Estimated by a model fitted to DFT

ML-estimated HSE06 predicts that a missing nitrogen atom next to a Mn_i interstitial in wurtzite GaN (P63mc) (remark: shallow levels aren't counted) has a +1/0 charge-state transition energy above the VBM of 2.48 eV. ML-HSE06 predicts that interstitial sodium paired with an extra, interstitial nickel atom in cubic GaP (remark: shallow levels aren't counted) has a transition level above valence band (+2/+1) of 0.15 eV. ML-HSE06 predicts that a complex of S substituting for O and a vacancy left by a missing Zn atom at nearest-neighbour separation in crystalline InGaZnO4, with Ga and Zn ordered in rows (remark: shallow levels aren't counted) has a E(0/-2) − E_VBM of 2.27 eV. ML-HSE06 gives the Pd-on-Si substitution immediately neighbouring a vacancy left by a missing Ge atom in SiGe, ordered as zinc blende (the real alloy is random) (remark: shallow levels aren't counted) a transition level above valence band (0/-1) of 0.26 eV. ML-HSE predicts that the complex formed by a substitutional In dopant and interstitial vanadium in silicon (Si) (remark: shallow levels aren't counted) has a (+/0) thermodynamic transition level above the valence band edge of 0.85 eV. ML-predicted HSE06 predicts that interstitial Cr directly beside a single Fe interstitial in wurtzite ZnO (remark: shallow levels aren't counted) has a location of ε(+4/+3) above the valence band edge of 0.63 eV. ML-estimated HSE06 predicts that the C_i defect and the Ni interstitial side by side in β-Ga2O3 (remark: shallow levels aren't counted) has a thermodynamic +4/+3 level above the valence band of 1.63 eV. ML-estimated HSE06 predicts that the Li_Si-Cl_i pair in 4H-SiC (remark: shallow levels aren't counted) has a ε(+1/0) referenced to the valence band edge of 0.41 eV. ML-estimated HSE06 predicts that Sr on Ge's site next to interstitial O in germanium (remark: shallow levels aren't counted) has a transition level above valence band (0/-1) of 0.66 eV. surrogate HSE06 gives an extra Ni atom between lattice sites as a nearest neighbour of substitutional Ti on the Zr site in monoclinic ZrO2 (remark: shallow levels aren't counted) a +3/+2 charge-state transition energy above the VBM of 0.88 eV. surrogate HSE06 predicts that the Be_i-O_i pair in monoclinic HfO2 (remark: shallow levels aren't counted) has a 0/-2 thermodynamic level (from VBM) of 4.96 eV. ML-HSE06 gives an extra, interstitial carbon atom paired with an extra, interstitial chromium atom in zinc-blende CdTe (F-43m) (remark: shallow levels aren't counted) a transition level above valence band (+2/+1) of 0.37 eV. ML-HSE06 gives Si substituting for Mo in the first coordination shell of Ti occupying one Mo site in 2H-MoS2 (remark: shallow levels aren't counted) a ε(0/-1) referenced to the valence band edge of 0.06 eV. surrogate HSE06 gives Cu on Y's site next to interstitial Ni in bixbyite Y2O3 (remark: shallow levels aren't counted) a +3/+2 level, VBM-referenced of 0.25 eV. surrogate HSE06 predicts that a nearest-neighbor pair of silicon replacing a nitrogen atom and an As_N substitution in orthorhombic Si2N2O (remark: shallow levels aren't counted) has a transition level for +2/+1 relative to the VBM of 0.94 eV. surrogate HSE06 gives Zr on Si's site next to interstitial vanadium (V, which isn't a vacancy) in β-Si3N4 (P63/m) (remark: shallow levels aren't counted) a (1-/2-) thermodynamic transition level above the valence band edge of 5.24 eV.